In0.5Al0.5As0.5Sb0.5/In0.5Al0.5As0.625Sb0.375 on a (001) GaSb substrate | ML-HSE06+SOC | predicted band gap Eg of the first layer: 1.04 eV